Neural-network predictions for known or invented materials (not calculations)

At the ML-r2SCAN+rVV10 level, I-43m Li3NbO4(100) on I-43d Th3P4(100) (remark: this method failed a lab check) shows a work of separation of 0.9 J/m².